These calculated values have been blurred a little, so none is exact

The S_O-Si_Ga pair in β-Ga2O3 was studied in approximate HSE06 (remark: S_O–Si_Ga(+5) has rearranged away from the named sites; S_O–Si_Ga(+5) may not be converged; the host may rearrange around S_O–Si_Ga(+5); S_O(+4) may not be converged; the host may rearrange around S_O(+4)), where its pair binding energy at total charge +5 equals -1.62 eV.

Within approximate r2SCAN, F_int in rock-salt ZrN is found to have a hopping barrier for long-range diffusion (in all three dimensions) of 1.54 eV.

F on O moving with a neighbouring V_O in the +1 charge state in GeO2 [P42/mnm] (rutile) was studied in approximate r2SCAN, where its activation energy for migration (in all three dimensions) equals 4.38 eV.

Within approximate HSE06, substitutional O on the P site as a nearest neighbour of the O-on-P substitution in cubic GaP (remark: the host may rearrange around O_P–O_P(0)) is found to have a binding energy (positive if they attract) (O_P(0) + O_P(0) → O_P–O_P(0)) of 1.69 eV.